Compound & Space group & System & Theory & Remark & Transition level above valence band (+1/0) [eV] \\
\hline
Hf3Ni4Bi4 & No. 121 & H_i defect & ML-DD-RSH-CAM & further charges may be stable & 0.43 \\
chalcopyrite MgGeAs2 & - & Ge_Mg defect & ML-r²SCAN with HSE06 band edges & further charges may be stable & 0.99 \\
Ba3RhF9 & No. 62 & Va_F defect & ML-r²SCAN with HSE06 band edges & further charges may be stable & 2.10 \\
PtSiSb & No. 61 & C_Sb defect & ML-DD-RSH-CAM & further charges may be stable & 0.05 \\